Rough figures, taken from calculations and perturbed at random.

Note on diffusion of the Sc$_\text{Hf}$-V$_\text{Hf}$ complex in monoclinic HfO$_2$ (q = -5) (remark: The guest and the vacancy have formal charges of one sign, so they may repel, and be kept together only by the definition): migration energy along [0 0 1] with approximate r²SCAN is about 2.0 eV.
According to approximate r²SCAN, the E$_{mig}$ within the (0 0 1) plane for Br migration by the interstitial mechanism in BN (P63/mmc, hexagonal, charge -1) equals about 0.20 eV.
The table lists the approximate r²SCAN E$_{mig}$ within the (0 0 1) plane for Sb migration by the interstitial mechanism in SiC (P63mc, 4H, charge +3) as about 3.64 eV.
At the approximate HSE06 level, the E$_{mig}$ within the (0 0 1) plane for interstitial In (In$_\text{i}$) diffusion in rhombohedral LiO$_3$Ta (q = +3) is 3.25 eV.
In approximate r²SCAN, the E$_{mig}$ within the (0 0 1) plane associated with interstitial Ta (Ta$_\text{i}$) diffusion in tetragonal OSn (q = +2, unpaired electrons: 1) (remark: r2SCAN's barrier changed by +0.33 eV from the smaller supercell to the larger, so it may not be converged in the cell's size; In r2SCAN a form with the displaced host atom further from the guest, or the host further rearranged, lies up to 0.5 eV below the lowest compact form) is about 1.9 eV.
Within approximate r²SCAN, the migration energy along [0 1 0] for Ge migration by the interstitial mechanism in Al2O3 (C2/m, θ-phase, charge 0) comes to about 0.4 eV.
System: diffusion of the In$_\text{Si}$-V$_\text{Si}$ complex in diamond-cubic Si (q = -1) (remark: In r2SCAN, at the lowest form, the triplet lies only +0.02 eV from the closed shell before it relaxes, and it has a path only in the smaller cell); functional: approximate HSE06; E$_m$ (3D): about 2.34 eV.
